| Formula | Space group | Method | Result |
|---|---|---|---|
| Ti4ZnFe | P4/mmm, #123 | ML-r2SCAN meta-GGA | plasma frequency 3.10 eV |
| K3CaCe2O6 | C2/m | ML-r²SCAN+U | plasma frequency 0.27 eV |
| LaYFe2Si4 | Pm, #6 | ML-r2SCAN meta-GGA | plasma frequency 2.07 eV |
| In20Te5Se9S6 | P4/nmm, #129 | ML-r2SCAN meta-GGA | r2SCAN plasma frequency 2.82 eV |